To the reader: each result here is what a machine-learned model estimates the named functional would give, not a calculation or measurement. Some random noise has been added.

System: Os(0001) in contact with RuSi(110) (caesium chloride type) across an interface containing oxygen at a coverage of 0.92 ML (remark: this method has passed no lab check, and failed one on pairs that react); functional: ML-r2SCAN+rVV10; relaxed work of separation: 1.47 J m-2.
We consider a single Al2SnV defect in diamond cubic Si (Fd-3m), for which the ML-HSE06 full dissociation energy (cost of separating the cluster into a vacancy and individual dopants, all neutral) is 3.39 eV.
Within the ML-HSE06 approximation, the E<sub>b</sub> for neutral pair from neutral constituents (positive if bound) for a nitrogen–yttrium defect pair (N<sub>i</sub>–Y<sub>Hf</sub>) in HfO<sub>4</sub>Si (No. 141) takes the value 1.46 eV.
We consider the fluorine interstitial at the a-HfSiO₄/Si(001) interface (remark: an idealized interface; a learned potential made the glass), for which the ML-r2SCAN segregation energy is -1.6 eV.
Entry for Ba_Ge–Sr_Ge in diamond-cubic Ge (Fd-3m): ML-HSE06 association energy (positive if bound) for neutral defects = 2.1 eV.
The ML-HSE06 binding energy E_b for neutral defects (energy cost of separating the pair) for manganese at an interstitial site neighboring an arsenic-for-nitrogen substitution in GaN is 1.5 eV.
Using ML-HSE06, we find that the binding energy (positive if they attract) (between neutral defects) for the Cl-P pair (Cl_S–P_S) in molybdenite (MoS₂) (P6₃/mmc, #194) is 1.1 eV.
Note on the vacancy–Ta complex (Va(Si)–Ta(Si)) in zinc-blende Si0.5Ge0.5 (ordered alloy): pair binding energy (neutral pair from neutral constituents, isolated defects minus complex) with ML-HSE06 is 2.8 eV.
Question: For Fe on In's site next to interstitial Zr in zinc-blende InP (F-43m), what is the pair binding energy (neutral pair from neutral constituents, positive if bound) in ML-HSE06? Answer: 1.7 eV.
The ML-r2SCAN result for the relaxed film-substrate work of separation of the Rh(001)/MoN(10-11) (δ-MoN type) interface with chlorine at 10.5 atoms per nm² (remark: not checked against measurements) is 1.1 J m-2.
Our ML-r2SCAN estimate of the interface segregation energy (lowest-energy interface site minus semiconductor bulk site) for the vanadium interstitial at the interface that Si(111) forms with ScIr (remark: an idealized interface) is -2.21 eV.
Note on the N_C-Zn_i complex in 3C-silicon carbide (F-43m, cubic): pair binding energy (positive means attraction) for neutral defects with ML-HSE06 is 0.7 eV.
We report the ML-r2SCAN segregation energy per atom (most stable interface position minus a position inside the semiconductor) for the zirconium interstitial at the interface between YPt₂ and Si(110) (remark: an idealized interface) as -2.0 eV.
For La(001) on YF₃(010) (β-YF3 type) with 1.3e15 atoms/cm² of nitrogen trapped beneath the film (remark: not checked against measurements), ML-r2SCAN gives the relaxed work of separation (cost per unit area of detaching the film, with the impurity on the more favourable face) as 1.4 J m-2.
